These calculated values have been blurred a little, so none is exact.

The entry for V_La-mediated Ti_La diffusion in hexagonal La2O3 (P-3m1, -2 charge state) records the approximate r2SCAN barrier to migration along the (0 0 1) plane as 2.5 eV.
We report the approximate r2SCAN+rVV10 with HSE06 band edges valence band offset (film relative to the substrate) for a hexagonal GaS (0001)/rhombohedral SmSI (0001) heterostructure (remark: 4f levels left out) as 0.8 eV.
The approximate PBE0 value of the pairing energy ((C_N-Ca_Al) (q = +4) formed from C_N (q = +3) + Ca_Al (q = +1), isolated defects minus complex) for the complex formed by carbon at the nitrogen position and calcium at the aluminum position in wurtzite AlN (P6_3mc) (remark: C_N–Ca_Al(+4) may not be converged) is 3.33 eV.
Applied to a cubic CsCl (100)/emplectite BiCuS2 (001) heterostructure, approximate r2SCAN+rVV10 with HSE06 band edges gives the valence band offset (film relative to the substrate) as -2.33 eV.
Within the approximate HSE06 approximation, the pairing energy (neutral defects, isolated defects minus complex) for the complex formed by boron at the carbon position and gallium at the silicon position in 4H-SiC (P6_3mc) takes the value 1.4 eV.
The predicted pairing energy (neutral defects, isolated defects minus complex) for the complex formed by magnesium at the silicon position and phosphorus at the silicon position in beta-Si3N4, using approximate HSE06, is about 5.41 eV.
Within approximate HSE06, the pairing energy (neutral defects, isolated defects minus complex) for Sr on La's site next to Sr on La's site in hexagonal La2O3 (P-3m1) (remark: the host may rearrange around Sr_La–Sr_La(0)) comes to 0.3 eV.
Our approximate HSE06 + spin-orbit coupling estimate of the valence band offset (first layer relative to the second layer) for the interface of AlxGa1−xSb (x = 0.4375) with AlxGa1−xSb (x = 0.0625), strained to Al0.0625Ga0.9375Sb (001) is -0.3 eV.
When crystalline MoVN2 on amorphous ZrO2 (remark: a learned potential made the glass) is treated with approximate r2SCAN, the unrelaxed work of adhesion is 2.0 J/m².
The electron barrier height shift obtained with approximate HSE06 (VASP, unrelaxed) for P for Si in the film (site 8, with 4 Ti and 5 Si as neighbours) at a contact of amorphous Ti0.50Si0.50 on Si, wide sample 4 is about 0.1 eV.
Approximate r2SCAN minimum energy found with respect to the nearest pair for charge 0 and defect–defect distance 4.46 Å for the complex formed by fluorine at the oxygen position and lanthanum at the hafnium position in ferroelectric orthorhombic HfO2: about -0.1 eV.
The approximate HSE06 data give the pairing energy (neutral defects, isolated defects minus complex) for the complex formed by aluminum at the zirconium position and magnesium at the zirconium position in monoclinic ZrO2 (remark: the host may rearrange around Al_Zr–Mg_Zr(0)) as 0.8 eV.
The entry for the complex formed by yttrium at the calcium position and interstitial fluorine in fluorite CaF2 records the approximate r2SCAN pairing energy ((Y_Ca-F_i) (q = 0) formed from Y_Ca (q = +1) + F_i (q = -1), isolated defects minus complex) as 0.73 eV.
The migration barrier along [0 0 1] obtained with approximate r2SCAN for Sn migration by the interstitial mechanism in GeO2 (P3121, α-quartz, charge +2) is 0.21 eV.
In the approximate r2SCAN+rVV10 with HSE06 band edges description of a γ-AgI (110)/orthorhombic LaInO3 (100) heterostructure, the valence band offset (film relative to the substrate) is about 1.11 eV.
With the approximate HSE06 functional, the ε(-1/-2) − E_v for the complex formed by boron at the silicon position and a missing silicon atom in 4H-SiC (P6_3mc) (remark: B_Si–v_Si can rearrange into a lower defect) works out to 1.79 eV.
Property: pairing energy ((Al_Si-Al_Si) (q = +1) formed from Al_Si (q = 0) + Al_Si (q = +1), isolated defects minus complex); system: the complex formed by aluminum at the silicon position and aluminum at the silicon position in ZrSiO4 (I4_1/amd) (remark: the host may rearrange around Al_Si–Al_Si(+1)); approximate HSE06 value: 1.20 eV.
